Machine-learning estimates, not calculations

1. La (001)/CaSnO3 (001): ML-estimated r²SCAN+rVV10 (remark: this method failed a lab check: a work of adhesion's change between two substrates) work of separation W_sep 3.19 J m⁻²